Formula	Functional	Remark	Result
Si₀.₇₅Ge₀.₁₂₅Sn₀.₁₂₅/Si, coherently strained to (110)-oriented Si₀.₂₅Ge₀.₇₅	ML-HSE06+SOC	this method failed a lab check	valence band discontinuity ΔE_v (positive if higher in Si₀.₇₅Ge₀.₁₂₅Sn₀.₁₂₅) 0.28 eV
Si0.625Ge0.375/Si0.40625Ge0.53125Sn0.0625 on Si0.5Ge0.5(001)	ML-HSE06+SOC	this method failed a lab check	valence band discontinuity ΔE_v (positive if higher in Si₀.₆₂₅Ge₀.₃₇₅) -0.33 eV
GaSb/In₀.₀₆₂₅Al₀.₁₈₇₅Ga₀.₇₅Sb, coherently strained to (001)-oriented InSb	ML-HSE06+SOC	this method failed a lab check	valence band discontinuity ΔE_v (positive if higher in GaSb) 0.09 eV
GaSb/InAlSb (In content 62.5%), coherently strained to (001)-oriented GaSb	ML-HSE06+SOC	this method failed a lab check	valence band discontinuity ΔE_v (positive if higher in GaSb) -0.03 eV